Approximate values from a learned model for real and hypothetical materials.

Ba6Pt3Sb (P21/m) by ML-r2SCAN -> plasma frequency ωp 1.30 eV
AlIr2Ga4 (R-3m) by ML-r2SCAN -> plasma frequency ωp 6.05 eV
NiPt2Fe3 (P4/mmm) by ML-r2SCAN -> plasma frequency ωp 6.31 eV
Ni4GaP (Pmc21) by ML-r2SCAN -> plasma frequency ωp 2.86 eV
Hf4Mo4RhN3 (C2/m, no. 12) by ML-r2SCAN -> plasma frequency ωp 3.38 eV
Rh2CuSi2 (P4/mbm) by ML-r2SCAN -> plasma frequency ωp 4.42 eV
AgInBi (F-43m, no. 216) by ML-r2SCAN+rVV10 -> plasma frequency ωp 7.00 eV
MnNb2S4 (Imm2, no. 44) by ML-r2SCAN+rVV10 -> plasma frequency ωp 1.16 eV
HfCo4Al3 (I4/mmm, no. 139) by ML-r2SCAN -> plasma frequency ωp 3.68 eV
Tm6Ni2Pb (P4mm, no. 99) by ML-r2SCAN -> plasma frequency ωp 2.01 eV
Th3NbN (Pm-3m, no. 221) by ML-r2SCAN -> plasma frequency ωp 4.96 eV
Sn6PoSe2S3 (C2/m, no. 12) by ML-r2SCAN+rVV10 -> plasma frequency ωp 1.32 eV
Ta4V3Cu2Au (P4/mmm, no. 123) by ML-r2SCAN -> plasma frequency ωp 3.46 eV
La3Pt3In8 (C2/m, no. 12) by ML-r2SCAN -> plasma frequency ωp 2.86 eV
CeBiOSe2 (P4/nmm, no. 129) by ML-r2SCAN+rVV10 -> plasma frequency ωp 2.65 eV
ZrPt2In2 (Pmmn, no. 59) by ML-r2SCAN -> plasma frequency ωp 3.95 eV